Estimates, from a fitted model

Columns: ML-estimated enthalpy of formation [eV/at.]; ML-estimated nanoindentation hardness [gigapascals]; ML-estimated average atomic volume [Å³]; ML-estimated linear thermal expansivity [ppm/°C]; ML-estimated shear modulus G [GPa]
hafnium silicide (Hf₅Si₃): -0.85 12 18.22 8.8 97